Properties predicted by machine learning for materials that may not exist:

RbPd2F5 (Imma)
functional: ML-r2SCAN and HSE06
electronic zero-frequency reflectivity R(0): 0.0624

Rb3FeS3 (P21/c), at 300 K
functional: ML-r2SCAN+rVV10
percentage of κ_lat carried by phonon coherences: 39.5

MgMnO3 (P63/mmc)
functional: ML-hybrid DFT (HSE06)
saturation magnetization: 0.003 T

SrCe3BiSbS7 (P63/mcm)
functional: ML-DFT (r2SCAN)
reflectivity at the dip: 22.2 %

KSb3O4Cl2 (Amm2)
functional: ML-DFT (r2SCAN)
cohesive energy Ec including the spin-orbit interaction: 3.69 eV per atom

Zn2CrPd4As4 (Pm)
functional: ML-DFT (r2SCAN)
elastic modulus c13: 86 GPa

ordered Zr0.2Ti0.8Pd (P4/mmm)
functional: ML-DFT (r2SCAN)
electronic density of states at the Fermi level N(EF): 0.87 per eV per atom

Ba4CaTe5 (R-3m)
functional: ML-r2SCAN+rVV10
ab-plane effective electron mass: 0.40 m_e

Co2WIn (Fmm2)
functional: ML-DFT (r2SCAN)
elastic modulus c44: 70.3 GPa

Sr3Y4S8 (C2/m)
functional: ML-r2SCAN+rVV10
reflectivity (650 nm): 5.7 %

Ba2Y3PdO8 (I4/mmm)
functional: ML-DFT (r2SCAN)
ΔEf with SOC: -3.00 eV per atom

Tl2RaO4 (I4/m)
functional: ML-r2SCANh, of the electrons alone, at long wavelengths
refraction index: 2.18